| Compound | Symmetry | Theory | Remark | Result |
|---|---|---|---|---|
| SeCrAl | Amm2 | ML-DFT-r2SCAN | - | predicted E_gap 0.00 eV |
| melt-quenched amorphous HfAlBaBON (32.7 at.% Hf, 2.7 at.% Al, 1.9 at.% Ba, 1.6 at.% B, 35.4 at.% O and 25.6 at.% N) | - | ML-r2SCAN with HSE06's shift | a learned potential made the glass; this method failed a lab check | predicted optical gap E_opt from Tauc extrapolation 3.44 eV |